melt-quenched amorphous Al₀.₅₉Zr₀.₃₁Ti₀.₁O₁.₇₀₅ by ML-r²SCAN with HSE06's shift (remark: a learned potential made the glass; this method failed a lab check) => estimated Tauc gap energy E_T 4.45 eV
amorphous Si77Al23 oxynitride with 12% N by ML-r²SCAN with HSE06's shift (remark: a learned potential made the glass; this method failed a lab check) => estimated Tauc gap energy E_T 6.20 eV
melt-quenched amorphous Al₀.₅₇Zr₀.₂₆Nb₀.₁₇O₁.₈ by ML-r²SCAN with HSE06's shift (remark: a learned potential made the glass; this method failed a lab check) => estimated Tauc gap energy E_T 4.50 eV
amorphous Fe34La27Si23Mg16 oxide by ML-r²SCAN with HSE06's shift (remark: a learned potential made the glass; this method failed a lab check) => estimated Tauc gap energy E_T 4.58 eV
melt-quenched amorphous Al₀.₃₇Te₀.₁₆Se₀.₄₇ by ML-r²SCAN with HSE06's shift (remark: a learned potential made the glass; this method failed a lab check) => estimated Tauc gap energy E_T 1.95 eV
amorphous Al77Fe17P6 oxide by ML-r²SCAN with HSE06's shift (remark: a learned potential made the glass; this method failed a lab check) => estimated Tauc gap energy E_T 4.36 eV
amorphous Hf80Ge12Zr8 oxide by ML-r²SCAN with HSE06's shift (remark: a learned potential made the glass; this method failed a lab check) => estimated Tauc gap energy E_T 5.33 eV
melt-quenched amorphous SiAlOxNy (Si:Al = 63:37, O:N = 41:59) by ML-r²SCAN with HSE06's shift (remark: a learned potential made the glass; this method failed a lab check) => estimated Tauc gap energy E_T 4.97 eV
melt-quenched amorphous Sb₀.₂₉P₀.₂₂Se₀.₄₉ by ML-r²SCAN with HSE06's shift (remark: a learned potential made the glass; this method failed a lab check) => estimated Tauc gap energy E_T 1.14 eV
melt-quenched amorphous Ge₀.₂₂Te₀.₃₈S₀.₄ by ML-r²SCAN with HSE06's shift (remark: a learned potential made the glass; this method failed a lab check) => estimated Tauc gap energy E_T 0.98 eV
melt-quenched amorphous Ta₀.₄Pb₀.₃₂Ti₀.₂₈O₁.₈₈ by ML-r²SCAN with HSE06's shift (remark: a learned potential made the glass; this method failed a lab check) => estimated Tauc gap energy E_T 3.95 eV
melt-quenched amorphous La₀.₃₄Sb₀.₆₆ by ML-r²SCAN with HSE06's shift (remark: a learned potential made the glass; this method failed a lab check) => estimated Tauc gap energy E_T 1.43 eV